# Neural-network predictions (not first-principles results)

an ML model of a dielectric-dependent hybrid+SOC run on Sr0.5Pb0.5SnO3/BiScO3 on Ba0.5Pb0.5Hf0.5Ti0.5O3(001) (remark: this method failed a lab check) finished: ΔEc (BiScO3 relative to Sr0.5Pb0.5SnO3) = 0.55 eV
an ML model of a dielectric-dependent hybrid+SOC run on KNbO3/BiInO3 heterostructure, strained to CaZrO3 (001) (remark: this method failed a lab check) finished: ΔEc (BiInO3 relative to KNbO3) = 1.31 eV
an ML model of a dielectric-dependent hybrid+SOC run on CaSnO3/Ba0.5Sr0.5TiO3 heterostructure, strained to SrHf0.25Ti0.75O3 (001) (remark: this method failed a lab check) finished: ΔEc (Ba0.5Sr0.5TiO3 relative to CaSnO3) = -0.59 eV
an ML model of a dielectric-dependent hybrid+SOC run on Sr0.5Pb0.5Zr0.5Sn0.5O3/SrTiO3 heterostructure, strained to BaSn0.5Ti0.5O3 (001) (remark: this method failed a lab check) finished: ΔEc (SrTiO3 relative to Sr0.5Pb0.5Zr0.5Sn0.5O3) = -1.36 eV